Surrogate-model predictions

| compound | method | remark | result |
|---|---|---|---|
| cubic LaRh2 (110)/hexagonal Ti2InN (0001) interface | ML-estimated r²SCAN+rVV10 | - | interface separation energy 4.3 J/m² |
| antifluorite dirhodium phosphide (100)/tetragonal rubidium azide (001) interface | ML-estimated r²SCAN+rVV10 | this method failed a lab check: work of separation | interface separation energy 1.22 J/m² |
| B2 thorium monotelluride (110)/tetragonal Ba2Nb5O9 (001) interface | ML-estimated r²SCAN+rVV10 | - | interface separation energy 1.65 J/m² |
| I-42d CuInTe2(110) on Fm-3m Mg2Si(110) | ML-estimated r²SCAN+rVV10 | - | interface separation energy 1.38 J/m² |
| tetragonal PdHg (101)/CrSi2-type tantalum digermanide (10-11) interface | ML-estimated r²SCAN+rVV10 | - | interface separation energy 2.14 J/m² |
| orthorhombic nickel monosilicide (111)/face-centered cubic gold (110) interface | ML-estimated r²SCAN+rVV10 | - | interface separation energy 2.66 J/m² |
| tetragonal titanium diantimonide (110)/cubic trimolybdenum silicide (100) interface | ML-estimated r²SCAN+rVV10 | - | interface separation energy 3.06 J/m² |
| hexagonal technetium (0001)/orthorhombic V3B4 (110) interface | ML-estimated r²SCAN+rVV10 | - | interface separation energy 4.77 J/m² |
| beryllium (0001)/ruthenium diboride (110) | ML-estimated r²SCAN+rVV10 | this method has passed no lab check, and failed one on pairs that react | work of interfacial separation per unit area 3.89 J/m² |
| C2/m Ni3Sn4(100) on I4/mcm Ni2B(110) | ML-estimated r²SCAN+rVV10 | - | interface separation energy 3.35 J/m² |
| Pnna GeAsSe(001) on Fm-3m HoN(100) | ML-estimated r²SCAN+rVV10 | - | interface separation energy 0.44 J/m² |
| rhombohedral RbSmO2 (0001)/orthorhombic CsCuO (010) interface | ML-estimated r²SCAN+rVV10 | - | interface separation energy 0.47 J/m² |